# Surrogate-model predictions for materials that may not exist (not first-principles results)

Calculations on Cs2LiCrH6 in P-3m1 with ML-r2SCAN shifted to the HSE06 gap yield a constringence of 31.2.
Calculations on Zr2CoCu in P4/mmm with ML-r²SCAN yield a worst-axis resistivity scaling figure of merit ρ0 × λ of 20.3 ×10⁻¹⁶ Ω m².
Calculations on Li4Ta3SbO12 in R3 with ML-HSE06, of the electrons alone, at long wavelengths yield a birefringence magnitude of 0.009.
With ML-r²SCAN, we obtain for the (0001) InGaO3 surface in P63/mmc an estimated Eg,surf of 1.99 eV.
Calculations on SrRhIrLi2 in I-4m2 with ML-r²SCAN yield an imaginary dielectric function ε2 (interband only) at 1 eV of 16.9.
Calculations on Ac2LaRu3O12 in P1 (300 K) with ML-r²SCAN yield a lattice heat diffusivity of 1.09 mm²/s.
Calculations on AgSc5O8 in Cmmm with ML-r²SCAN yield an electron Fröhlich coupling constant of 2.69.
Calculations on the (100) surface of Zr2S3 in C2/m with ML-r2SCAN+rVV10 yield a scalar surface stress ½ Tr f (positive if tensile) of 0.05 N/m.
With ML-r²SCAN, we obtain for Ga7B3 in P-3m1 an imaginary dielectric function ε2 (interband only) at 1.5 eV of 41.4.
With ML-r²SCAN, we obtain for InV3O9 in P21/m an estimated direct band gap of 2.71 eV.
With ML-r2SCAN+rVV10, we obtain for La6Sc4Sn5Sb15 in P21/m an imaginary dielectric function ε2 (interband only) at 1 eV of 17.6.
Calculations on As2Se3O11 in P-1 with ML-HSE06 yield a below-bandgap Fresnel reflectance of 0.084.
With ML-r2SCAN+rVV10 shifted to the HSE06 gap, we obtain for IrRuBr6 in C2/m a direct absorption coefficient at 589 nm of 10.2 per μm.
Calculations on Rb2MnNiI6 in P-1 with ML-r²SCAN yield a hole eff. mass (c direction) of 1.55 m₀.
Calculations on Cs3CaAlIF7 in P-1 with ML-r2SCAN+rVV10 yield an estimated minimum direct band gap with spin-orbit coupling of 4.78 eV.
With ML-r2SCAN+rVV10 with HSE06 band edges, we obtain for the trigonal MgBr2(0001)/rhombohedral TlErS2(0001) heterojunction (remark: 4f levels left out) an Ec(MgBr2) - Ec(TlErS2) of -0.27 eV.
With ML-r2SCAN+rVV10, we obtain for Pr7AlNb8O32 in C2 (300 K) a mode-heat-capacity-weighted average anharmonic linewidth as a percentage of frequency of 2.81.
Calculations on Ra6Nb2In2Te2CF5 in Pmc21 with ML-r2SCAN+rVV10 yield a reflectivity at 550 nm of 32.1 %.
With ML-r²SCAN, we obtain for CaSbF5 in Pbcm a Poisson coefficient of 0.281.
With ML-r2SCAN+rVV10, we obtain for RbKBaYSe3I in P21/m a magnetization M of 0.000 μB per atom.
With ML-r²SCAN, we obtain for Sr4Cr6In6Fe3Co in Immm a reflectivity at 633 nm of 52.0 %.
With ML-HSE06, we obtain for C8H5BrO3 in P21/c an estimated direct band gap of 3.29 eV.
With ML-r²SCAN, we obtain for InTa3Hf3 in P21/m a DOS(EF) of 0.91 per eV per atom.
Calculations on the (121) SrCN2 surface in Pnma (from the bulk band edges) with ML-HSE06 yield an electron affinity χ of 0.67 eV.
Calculations on Pt3OBr4 in P213 with ML-r²SCAN yield a bulk modulus (K) of 33 GPa.
Calculations on SrY2Bi3 in P4/mmm with ML-r²SCAN yield a volume-specific absorption cross-section σ_abs/V of a small sphere in H₂O (400–700 nm) of 14.1 μm²/μm³.
With ML-r²SCAN, we obtain for CaGeIrO6 in P-31c a hole polaron effective mass of 4.1 m₀.
With ML-r²SCAN, we obtain for TaCr2Si2 in P4/mbm a C12 of 99 GPa.
Calculations on SrHgO2 in R-3m with ML-r2SCAN+rVV10 yield a magnetization M of 0.000 μB per atom.
Calculations on Ta2Si4Mo in C2/m with ML-r²SCAN yield a C13 of 111 GPa.
With ML-r²SCAN, we obtain for BaN2InSb in P21/m a cohesive energy (E_coh) of 3.76 eV atom⁻¹.
With ML-r²SCAN, we obtain for CrFeAs8 in P3m1 an imaginary dielectric function ε2 (interband only) at 0.75 eV of 12.9.